Estimated by a model fitted to DFT

A defect pair of substitutional Mg and substitutional As (Mg_Si–As_Si) in c-elemental silicon was studied in ML-estimated HSE06 (remark: shallow levels aren't counted), where its transition level above valence band (+1/0) equals 0.16 eV. Within estimated HSE06, a defect pair of substitutional S on the O site and substitutional I on the O site (S_O–I_O) in β-gallium sesquioxide (C2/m, #12) (remark: shallow levels aren't counted) is found to have a transition level above valence band (+5/+3) of 0.87 eV. Within surrogate HSE06, Au migration by the interstitial mechanism in WSe2 (P63/mmc) (bulk 2H, charge +1) is found to have a migration barrier of 0.83 eV. A defect pair of substitutional Sn on the Ca site and substitutional In on the Ca site (Sn_Ca–In_Ca) in calcium difluoride (Fm-3m, #225) was studied in estimated HSE06, where its binding energy (positive if they attract) (In_Ca(+1) + Sn_Ca(+2) → In_Ca–Sn_Ca(+3)) equals -0.54 eV. Within ML-estimated HSE06, a defect pair of substitutional Si on the Be site and substitutional Ga on the O site (Si_Be–Ga_O) in wurtzite beryllium monoxide (P63mc, #186) is found to have a binding energy (positive if they attract) (between neutral defects) of 6.75 eV. A defect pair of substitutional Ti on the Ga site and substitutional Ge on the Ga site (Ti_Ga–Ge_Ga) in α-gallium mononitride was studied in ML-predicted HSE06 (remark: shallow levels aren't counted), where its transition level above valence band (+2/+1) equals 2.37 eV. A defect pair of substitutional Si on the As site and substitutional La on the B site (Si_As–La_B) in cubic boron monoarsenide (F-43m, #216) was studied in surrogate HSE06 (remark: shallow levels aren't counted), where its transition level above valence band (0/-1) equals 0.39 eV. S_i migration in diamond-cubic carbon (-2 charge state) was studied in surrogate r2SCAN, where its migration barrier equals 3.84 eV. N migration by the vacancy mechanism in SiC (P63mc) (4H, on Si's site, paired with a vacancy of Si, charge 0) was studied in estimated HSE06, where its migration barrier equals 7.06 eV. Within ML-estimated HSE06, a defect pair of substitutional Ti on the Mo site and substitutional La on the Mo site (Ti_Mo–La_Mo) in 2H-moly disulfide (remark: shallow levels aren't counted) is found to have a transition level below conduction band (-2/-3) of 0.1 eV. Within estimated HSE06, a defect pair of substitutional Mn on the Al site and substitutional Hf on the Al site (Mn_Al–Hf_Al) in wurtzite aluminium nitride is found to have a binding energy (positive if they attract) (Hf_Al(+1) + Mn_Al(+2) → Hf_Al–Mn_Al(+3)) of -1.06 eV. Within ML-predicted HSE06, a defect pair of substitutional C on the Al site and substitutional Ba on the Al site (C_Al–Ba_Al) in sapphire (aluminum(III) oxide) is found to have a binding energy (positive if they attract) (Ba_Al(+1) + C_Al(+1) → Ba_Al–C_Al(+2)) of 1.5 eV. A defect pair of substitutional Nb on the Sn site and substitutional Li on the Sn site (Nb_Sn–Li_Sn) in rutile tin(IV) oxide was studied in ML-HSE06, where its binding energy (positive if they attract) (between neutral defects) equals 3.15 eV. A defect pair of Be at an interstitial site and substitutional Mn on the Si site (Be_i–Mn_Si) in β-trisilicon tetranitride (P63/m, #176) was studied in estimated HSE06, where its binding energy (positive if they attract) (Mn_Si(-1) + Be_i(+2) → Mn_Si–Be_i(+1)) equals 2.23 eV. La on Zn's site next to Si on Se's site in zinc-blende ZnSe (F-43m) was studied in surrogate HSE06, where its binding energy (positive if they attract) (Fermi level at mid-gap) equals 0.86 eV. Within surrogate HSE06, Re migration by the vacancy mechanism in ZnTe (F-43m) (zinc-blende, on Zn's site, paired with a vacancy of Zn, charge 0) is found to have a migration barrier of 1.86 eV. Within ML-predicted HSE06, a defect pair of substitutional P on the O site and an O-on-Si antisite (P_O–O_Si) in α-quartz silicon(IV) oxide (P3221, #154) (remark: shallow levels aren't counted) is found to have a transition level above valence band (+2/+1) of 1.06 eV. Within surrogate HSE06, a defect pair of Be at an interstitial site and a Zr-on-O antisite (Be_i–Zr_O) in monoclinic zirconium(IV) oxide (remark: shallow levels aren't counted) is found to have a transition level below conduction band (0/-1) of 0.47 eV. Within ML-predicted HSE06, Te on O's site next to a vacancy of Si in ZrSiO4 (I41/amd) is found to have a binding energy (positive if they attract) (Te_O(0) + v_Si(-1) → Te_O–v_Si(-1)) of 5.23 eV. Within ML-predicted HSE06, a defect pair of substitutional O on the P site and substitutional Br on the P site (O_P–Br_P) in cubic gallium monophosphide (remark: shallow levels aren't counted) is found to have a transition level below conduction band (0/-1) of 0.24 eV. Within estimated HSE06, a defect pair of a native O interstitial and substitutional La on the Hf site (O_i–La_Hf) in ordered Hf0.5Zr0.5O2 (Pc, #7) (ordered mixed crystal) is found to have a binding energy (positive if they attract) (between neutral defects) of 0.81 eV. Within ML-estimated HSE06, Zr_i migration in tetragonal strontium titanium trioxide (+2 charge state) is found to have a migration barrier of 1.65 eV. A defect pair of substitutional W on the Hf site and substitutional B on the Hf site (W_Hf–B_Hf) in m-hafnium(IV) oxide was studied in surrogate HSE06, where its binding energy (positive if they attract) (B_Hf(-1) + W_Hf(+1) → B_Hf–W_Hf(0)) equals 0.67 eV. Within ML-HSE06, a defect pair of substitutional Mg on the In site and substitutional Li on the In site (Mg_In–Li_In) in c-diindium trioxide (remark: shallow levels aren't counted) is found to have a transition level above valence band (+1/0) of 0.61 eV. A defect pair of substitutional O on the As site and substitutional Ba on the Ga site (O_As–Ba_Ga) in ZB gallium monoarsenide was studied in estimated HSE06, where its binding energy (positive if they attract) (Ba_Ga(-1) + O_As(-1) → Ba_Ga–O_As(-2)) equals 1.27 eV. A defect pair of Co at an interstitial site and substitutional Cl on the O site (Co_i–Cl_O) in rhombohedral lanthanum aluminium oxide was studied in estimated HSE06, where its binding energy (positive if they attract) (between neutral defects) equals 0.71 eV. A defect pair of vanadium at an interstitial site and substitutional Ti on the Zn site in zincite (zinc monoxide) was studied in ML-predicted HSE06 (remark: shallow levels aren't counted), where its transition level above valence band (+5/+4) equals 0.6 eV. Within ML-estimated r2SCAN, Va_Ta-mediated Bi_Ta diffusion in rocksalt tantalum(IV) carbide is found to have a migration barrier of 5.26 eV. Within surrogate HSE06, a defect pair of Cr at an interstitial site and substitutional Mo on the Al site (Cr_i–Mo_Al) in zincblende aluminium arsenide (remark: shallow levels aren't counted) is found to have a transition level above valence band (+1/0) of 1.32 eV. Within ML-r2SCAN, S migration by the interstitial mechanism in InP (F-43m) (zinc-blende, charge -2) is found to have a migration barrier of 1.13 eV. Within surrogate HSE06, a defect pair of Mn at an interstitial site and substitutional N (Mn_i–N_Ge) in germanium-I is found to have a binding energy (positive if they attract) (N_Ge(0) + Mn_i(+1) → N_Ge–Mn_i(+1)) of 1.73 eV. Within estimated r2SCAN, Va_Ti-mediated Sb_Ti diffusion in C54 titanium disilicide is found to have a migration barrier of 3.99 eV.